At the ML-HSE06+D3 level, tetragonal cadmium chloride CdCl$_2$ (space group I$\bar{4}$2d) shows an estimated band-gap energy of 4.58 eV.

According to ML-r²SCAN+rVV10 with HSE06 band edges, a tetragonal Ca$_4$Sb$_2$O(001)/orthorhombic calcium bromide (010) heterostructure has a ΔE$_v$ (film relative to the substrate) of 3.45 eV.

At the ML model of the study of adsorption in HSE06 (starting from r²SCAN's structures) level, the (201) face of orthorhombic Hf-Rh-Ir compound Hf$_2$Rh$_5$Ir (space group Pbam) shows an adsorption energy E$_{ads}$ of H at the HSE06 level of -1.04 eV.

According to ML-RPBE, the (11-20) surface of Ba3Y4O9 (space group R-3m) has an E$_{ads}$ of OOH (RPBE) of 3.28 eV.

According to ML-DFT-r2SCAN, orthorhombic ZnNa$_2$GeO$_4$ (space group Pna2$_1$) has an effective mass (holes) of 7.2 mₑ.

At the ML-DFT-r2SCAN level, monoclinic potassium rhodium oxide K$_8$Rh$_3$O$_8$ (space group C2/m) shows an E$_{form}$ of -1.26 eV per atom.

According to ML-DFT-r2SCAN, rhombohedral AlSr$_2$Te$_3$O$_{12}$ (space group R$\bar{3}$m) has an estimated band-gap energy of 0.00 eV.

According to ML-DFT-r2SCAN, Mg9InAg2Sn2Au (space group P-62m) has a plasma frequency of 4.26 eV.

At the ML-r²SCAN+U level, hexagonal cesium potassium plutonium fluoride CsKPuF$_6$ (space group P6$_3$/mmc) shows an estimated band-gap energy of 2.37 eV.

According to ML-r²SCAN with HSE06's shift, amorphous tin silicon hafnium oxide (Si/(Sn+Si+Hf) = 0.27, Hf/(Sn+Si+Hf) = 0.08) (remark: a learned potential made the glass; this method failed a lab check) has an estimated E$_{Tauc}$ of 3.09 eV.

According to ML-HSE06 + SOC, AlAs0.0625P0.9375/Hg0.25Mg0.75S on GaAs(110) (remark: this method failed a lab check) has a ΔE$_c$ (second layer relative to the first layer) of -0.27 eV.

According to ML-r²SCAN, quasi-harmonic to first order, monoclinic platinum indium oxide PtIn$_2$O$_5$ (space group C2/m) has a r2SCAN-calculated average linear thermal expansivity at T = 300 K of 4.8 ×10⁻⁶ K⁻¹.

According to ML-r²SCAN+U, neutral V$_{O}$ in trigonal nickel zinc oxide Ni$_2$ZnO$_3$ (space group P$\bar{3}$m1) (O-rich) has a formation energy E$_f$ of 4.43 eV.

According to ML-DFT-HSE06, the (111) face of orthorhombic CaB$_2$H$_8$ (space group Fddd) (from the bulk band edges) has a VBM depth below vacuum of 8.43 eV.

At the ML-DFT-r2SCAN level, the (110) face of orthorhombic rubidium tin phosphide Rb$_5$SnP$_3$ (space group Pnma) shows an E$_{surf}$ of 0.28 J/m².

At the ML-r²SCAN+rVV10 with HSE06 band edges level, ML platinum disulfide/Ti$_3$C$_2$Cl$_2$ (remark: this method failed a lab check) shows an n-type Schottky barrier of 0.45 eV.

At the ML-r²SCAN with HSE06 band edges level, the MoPt$_2$Si$_3$/H-terminated diamond(110) metal-semiconductor junction (remark: this method failed a lab check) shows an n-type Schottky barrier of 4.91 eV.

According to ML-DFT-r2SCAN, a-AlNbO$_x$ (Al:Nb = 74:26) (remark: a learned potential made the glass) has a total dielectric constant (electronic + ionic) of 12.2.

According to ML-DFT-r2SCAN, a-Si-La-O-N (cation ratio Si:La = 79:21, N/(N+O) = 0.26) (remark: a learned potential made the glass) has an energy of formation per atom of -2.54 eV per atom.

According to ML-DFT-r2SCAN, the (01-1) surface of SrCu(SeO4)2 (space group P-1) has a VBM depth below vacuum of 7.51 eV.

At the ML-DFT-HSE06 level, the (100) surface of K3Ta2S11 (space group C2/c) (from the bulk band edges) shows a VBM depth below vacuum of 5.14 eV.

At the ML-DFT-HSE06 level, Ba11Fe2O14 (space group P-1) shows an E$_{form}$ of -2.45 eV per atom.

According to ML-DFT-HSE06, the (110) face of monoclinic BaO$_4$ (space group C2) (from the bulk band edges) has a VBM depth below vacuum of 5.59 eV.

At the ML-r²SCAN+rVV10 with HSE06 band edges level, ML gallium telluride/palladium(111) (remark: this method failed a lab check) shows an n-type Schottky barrier of 0.97 eV.

At the ML-r²SCAN+rVV10 level, the (22$\bar{1}$) face of monoclinic Mg$_{20}$As$_9$P$_3$H$_4$ (space group C2/c) (from the bulk band edges) shows a VBM depth below vacuum of 4.62 eV.

According to ML-r²SCAN+rVV10, two-layer SbMnS$_3$ (remark: this method failed a lab check) has a W$_{sep}$ of 0.371 J/m².

According to ML-DFT-r2SCAN, triclinic Mg$_{31}$Si$_2$PbS$_{35}$ (space group P1) has a B$_0$ of 60 GPa.

According to ML-r²SCAN+rVV10 with HSE06 band edges, ML platinum disulfide/niobium diselenide (remark: this method failed a lab check) has an n-type Schottky barrier of 1.40 eV.

At the ML-DFT-r2SCAN level, the (101) surface of Ba2MgAu7 (space group P-4m2) shows a work function of 3.47 eV.

At the ML-DFT-r2SCAN level, trigonal Pb$_3$Ti$_8$ON$_4$ (space group P$\bar{3}$m1) shows a plasma frequency of 4.21 eV.

At the ML-DFT-r2SCAN level, monoclinic LaBa$_2$SbO$_6$ (space group C2) shows an E$_{form}$ of -2.85 eV per atom.

At the ML-DFT-r2SCAN level, a dilute V solute in cubic Ir (space group Fm$\bar{3}$m) shows an E$_{sol}$ relative to the pure solute element of -2.01 eV.